Predictions of a model fitted to DFT for known or invented materials (not simulated directly).

[ML-r²SCAN] TiTeS₂ (R3̄m): figure of merit ρλ along the optimal transport axis = 13.6 ×10⁻¹⁶ Ω m²
[ML-r²SCAN] Ca₂Cu₃Si (Pmm2): RMS Fermi velocity = 6.10 ×10⁵ m/s
[ML-r²SCAN] ZrNMo (Imma): elastic tensor component C11 = 431 GPa
[ML-r²SCAN] La₂In₃Sn₃ (Pmmm): figure of merit ρλ along the optimal transport axis = 12.3 ×10⁻¹⁶ Ω m²
[ML-r²SCAN] InAlO (Cmme): elastic tensor component C12 = 43 GPa
[ML-r²SCAN] Ti₂NbP (P2₁/m): D(EF) = 0.64 per eV per atom
[ML-r²SCAN] Co₂PtS₄ (Fd3̄m): mean sound velocity vm = 2.51 km/s
[ML-r²SCAN] Hf4TaIr5 (P4/mmm): density of states at the Fermi level with spin-orbit coupling = 0.69 per eV per atom
[ML-r²SCAN] ErMnSi3 (I4mm): λ × ρ0 = 24.4 ×10⁻¹⁶ Ω m²
[ML-r²SCAN] ThFe₂GeSi (I4mm): LSPR quality factor −ε′/ε″ (λ = 633 nm) = 0.01
[ML-HSE06+SOC] MgSeTe (Te content 75%)/Zn₀.₆₂₅Mg₀.₃₇₅Se₀.₂₅Te₀.₇₅ heterostructure, (110) orientation, at the in-plane lattice constant of GaSb: predicted band gap of Zn₀.₆₂₅Mg₀.₃₇₅Se₀.₂₅Te₀.₇₅ = 2.14 eV
[ML-r²SCAN] Y12RuGe8Si3 (Amm2): small-sphere absorption in water over the 700–1350 nm range = 6.09 μm²/μm³
[ML-r²SCAN] SnZnO₃ (R3c), at 300 K: polycrystalline lattice thermal conductivity (100 nm grain size) = 5.1 W/(m·K)
[ML-r²SCAN] Ba₇Ru(GaO₃)₆ (R3̄): largest phonon band gap = 46 1/cm
[ML-r2SCAN+U and HSE06] Ca2MgSO6 (P21/c): sub-gap reflectivity R = 0.078
[ML-r2SCAN+rVV10] Ba₂Bi₂Te₅ (P3̄m1): m*h,∥c = 1.64 m0
[ML-r²SCAN] Cd₂₄Zn₇IrO₃₂ (P4mm): Young's modulus = 84 GPa
[ML-r2SCAN with HSE06's shift] amorphous SiH (atomic ratio Si:H = 75:25, 2.096 g/cc) (remark: a learned potential made the glass; this method failed a lab check): refractive index at a wavelength of 633 nm = 3.75
[ML-r²SCAN] La₃Cu₆Mn₂ (Im3̄m): position of the lowest plasmon resonance = 11.8 eV
[ML-r2SCAN+rVV10 with HSE06 band edges] trigonal Hf₂N₂S(011̄1) on rhombohedral MgCN₂(011̄2): electron barrier from MgCN₂ into Hf₂N₂S = -1.79 eV
[ML-r²SCAN] Hf₉Co₂Pd (P1̄): maximum magnetic moment on an individual atom = 0.93 μ_B
[ML-r2SCAN+rVV10 shifted to the HSE06 gap] Be₃AsIBr₂ (Pm): theoretical maximum power conversion efficiency of a 0.5 μm thick solar cell from direct absorption = 0.0 %
[ML-r2SCAN+SOC] CuMgGa₂S₄ (I4̄): valence-band spin-splitting coefficient α = 0.0756 eV Å
[ML-r²SCAN] Mg7TiH16 (Fm-3m): elastic tensor component C44 = 37.3 GPa